NiRuSb₄ [P6₃/mmc] was studied in ML-r²SCAN, where its plasmonic quality −ε1/ε2 at 633 nm equals 0.0. Within ML-r²SCAN, Zr9GaSn12Ge2 [P-6m2] is found to have a plasmonic quality −ε1/ε2 at 633 nm of 0.0.